# Properties predicted by machine learning for possibly hypothetical materials (not simulated directly)

We ran ML-DFT (r2SCAN) on a (001) slab of Y11Si10 [#139] and found that its E_surf is 1.20 J m-2.

When the (10-1) surface of CaIrZn [C2/m] is calculated with ML-DFT (r2SCAN), the E_surf is 1.04 J m-2.

When a (0001) slab of SnAl2Au2 [#194] is calculated with ML-DFT (r2SCAN), the E_surf is 0.91 J m-2.

When a (013) slab of Mo2Li2Se3 [#2] is calculated with ML-r2SCAN+rVV10, the E_surf is 0.56 J m-2.

When a (11-20) slab of MnY2SrHPO2F2 [#160] is calculated with ML-DFT (r2SCAN), the E_surf is 0.94 J m-2.

We ran ML-DFT (r2SCAN) on the (102) surface of La2Ga6GeO14 [Pnma] and found that its E_surf is 1.32 J m-2.

We ran ML-DFT (r2SCAN) on a (010) slab of Be3CdTe4 [#74] and found that its E_surf is 0.28 J m-2.

When a (110) slab of AgPd2Pr2 [#127] is calculated with ML-DFT (r2SCAN), the E_surf is 1.10 J m-2.

We ran ML-r2SCAN+rVV10 on a (21-32) slab of Sn3Te2Po [#164] and found that its E_surf is 0.38 J m-2.

When a (001) slab of Nb7V3O20 [#2] is calculated with ML-DFT (r2SCAN), the E_surf is 1.11 J m-2.

When a (211) slab of orthorhombic FeGdO3 is calculated with ML-DFT (r2SCAN), the E_surf is 1.36 J m-2.

When a (101) slab of AlCuAgBS4 [#82] is calculated with ML-r2SCAN+rVV10, the E_surf is 0.65 J m-2.

When a (12-1) slab of C10H6Cl2N2O2 [#14] is calculated with ML-r2SCAN+rVV10, the E_surf is 0.17 J m-2.

We ran ML-DFT (LDA) on a (021) slab of Rh3ScO6 [#65] and found that its E_surf is 1.68 J m-2.

We ran ML-DFT (r2SCAN) on a (211) slab of K3NaGeO4 [#87] and found that its E_surf is 0.54 J m-2.

When the (101) surface of TiW3 [Immm] is calculated with ML-DFT (r2SCAN), the E_surf is 3.43 J m-2.